# Surrogate-model predictions for materials that may not exist (not first-principles results)

LaAg2Fe4 [I4/mmm] by ML-DFT-r2SCAN -> elastic anisotropy index Aᵁ 0.84
Sr2YNi2AlO7 [Ima2] by ML-r2SCAN+U and HSE06 -> largest squared electromechanical coupling coefficient for thickness vibration 1.63 %
Sc2NbGaAu [P4/mmm] by ML-DFT-r2SCAN -> imaginary part of the dielectric constant due to interband transitions at 3 eV 13.2
ordered W0.5Mo0.5Zn2 [F-43m] by ML-DFT-r2SCAN -> lowest plasmon energy 17.5 eV
PdTi16V7O40 [P-1] by ML-r2SCAN+U shifted to the HSE06 gap -> predicted offset of the absorption onset above the band gap 0.048 eV
C2H8Cl2CoN4O2 [Iba2] by ML-r2SCAN+rVV10 -> CB1–CB2 separation within the CBM spin channel 0.01 eV
La2ZnPtO6 [P21/c], Mg on La's site, in the growth that favours it most by ML-r2SCAN with HSE06 band edges (remark: further charges may be stable) -> formation energy at the VBM for charge state 0 2.47 eV
Tl2MoF6 [P2_1/c] by ML-r2SCAN+U -> CB1–CB2 separation within the CBM spin channel 0.50 eV
LiAc(SO4)2 [P2_1/m] by ML-r2SCAN shifted to the HSE06 gap -> refractive index extrapolated to infinite wavelength 1.63
SrMg5Si2P8 [I41/amd] by ML-r2SCAN+rVV10 and r2SCAN -> maximum polar LO phonon wavenumber 541 cm^-1
Ca2YNi6Ru9 [P6/mmm] by ML-DFT-r2SCAN -> mean ε2 over 800–2500 nm (interband only, no Drude term) 62.0
Cs4ZnSiTeS4 [Cm] by ML-DFT-r2SCAN -> Fröhlich α (electrons) 2.92
Li24Cr7FeS3N21 [R3] by ML-DFT-r2SCAN -> vibrational free energy F_vib at T = 298 K 61 meV/atom
CsRbPoF7 [Cm] by ML-PBEsol+U -> ionic dielectric constant 4.6
RuPd3Sb2 [Ibam] by ML-DFT-r2SCAN -> reflectivity for light of wavelength 650 nm 56.6 %
Ga12H10Br2CdN4S2 [C2/c] by ML-r2SCAN+rVV10 -> band gap pressure coefficient -24 meV/GPa